A fitted model's guesses for real and hypothetical materials:

When BaCu$_{3}$FeO$_{8}$ [C2/m, No. 12] is calculated with ML-r2SCAN+U, the constant-volume specific heat (Cv, 298 K) is 0.490 kJ/(kg K).

We ran ML-r²SCAN on Pr$_{2}$NdP$_{3}$O$_{12}$ [P2$_{1}$/c, No. 14] and found that its constant-volume specific heat (Cv, 298 K) is 0.434 kJ/(kg K).